At the ML-r2SCAN meta-GGA level, TmWO₄Br (space group P-1) shows a T_Debye of 257 K. At the ML-r2SCAN meta-GGA level, Ni₆CrGe (space group Fm-3m) shows a spin polarisation of the current of 18 %.